amorphous Fe57Y20Cu23
functional: ML-DFT-r2SCAN
remark: a learned potential made the glass
density: 6.75 g/cm³

Li3ScCo2Te2Rh (space group Cmm2)
functional: ML-DFT-r2SCAN
plasma frequency: 1.92 eV

Ba2AuSb (space group Fm-3m)
functional: ML-DFT-HSE06
electronic permittivity: 15.0

intermetallic La27MgCo17 (space group P1), (001) surface
functional: ML-DFT-r2SCAN
surface energy: 0.64 J/m2